Neural-network predictions for possibly hypothetical materials (not first-principles results).

Compound	Space group	Functional	εs
NaAl₂AgPo₃Se	P2₁, monoclinic	ML-r2SCAN and r2SCAN+rVV10	10.4
strontium fluorobromide	P4/nmm, tetragonal	ML-DFT-r2SCAN	8.1
K7GdZr2F20	C2/c	ML-r2SCAN and HSE06	7.9
scandium molybdenum oxide (Sc₂MoO₆)	P4₂/mnm, tetragonal	ML-DFT-r2SCAN	57.0
cesium potassium samarium oxide (Cs₃K₂Sm₅O₁₀)	P-4, tetragonal	ML-r2SCAN and r2SCAN+rVV10	15.4
Ba₂BiAsO₆	C2/m, monoclinic	ML-DFT-r2SCAN	40.1
Cu2TiO4	C2/m	ML-PBEsol+U	44.2
lithium uranium gallium sulfide (Li₄UGa₂S₇)	I-4, tetragonal	ML-r2SCAN and PBEsol+U	11.3
barium strontium zirconium oxide (Ba₃Sr₃Zr₄O₁₄)	P6₃/m, hexagonal	ML-r2SCANh	26.8
BaAc₂Ti₃Be₃Ge₃O₁₉	P1, triclinic	ML-DFT-r2SCAN	19.2
magnesium copper zinc oxide (Mg₂CuZnO₄)	I-42m, tetragonal	ML-DFT-r2SCAN	8.7
lithium cadmium gallium sulfide (LiCd₂GaS₄)	Pmn2₁, orthorhombic	ML-DFT-r2SCAN	8.2
CsTlSO₄	Cmcm, orthorhombic	ML-r2SCAN and HSE06	14.5
Mn₂Co₃S₅Br₁₂Cl₈	Cmcm, orthorhombic	ML-r2SCAN+U and HSE06	6.47
BaYSbZrO₆	P2₁2₁2, orthorhombic	ML-DFT-r2SCAN	31.8
C₆H₁₁AlCl₂O	P-1, triclinic	ML-r2SCAN and r2SCAN+rVV10	3.62
Mg2CdWO6	R3	ML-DFT-r2SCAN	17.1
BeSnAsP	I2₁2₁2₁, orthorhombic	ML-DFT-r2SCAN	12.5
Sr₈AlInAs₄O₂₁	P6₃mc, hexagonal	ML-r2SCANh	14.8
BiPO4	P3121	ML-DFT-r2SCAN	22.5
hafnium molybdate	P-3m1, trigonal	ML-r2SCAN+rVV10	11.3
iron vanadium molybdenum oxide (FeVMoO₇)	P-1, triclinic	ML-r2SCAN+U and HSE06	11.1
lanthanum barium oxide (LaBa₂O₆)	P2₁, monoclinic	ML-r2SCAN+U, with HSE06's ε∞	15.8
lanthanum manganese aluminum nitride (LaMn₃AlN₄)	P-4, tetragonal	ML-DFT-r2SCAN	22.7
C₂₄H₁₂Br₂O₆	P-1, triclinic	ML-DFT-r2SCAN	4.44
Cs2NiVS4	C2/c	ML-r2SCAN and r2SCAN+rVV10	8.1
CsAuSe	Cmcm	ML-r2SCAN and r2SCAN+rVV10	7.2
strontium calcium beryllium phosphide (Sr₃Ca₃Be₂P₈)	Pmn2₁, orthorhombic	ML-DFT-r2SCAN	13.7
Zn₃Se₂S	Cc, monoclinic	ML-r2SCAN and r2SCAN+rVV10	9.2
benitoite-type BaTiSi₃O₉	-	ML-DFT-r2SCAN	10.7
lanthanum indium oxide (La₃InO₆)	P2/m, monoclinic	ML-DFT-r2SCAN	20.3
NbCd₇Te₆S₃	R3m, rhombohedral	ML-DFT-r2SCAN	11.2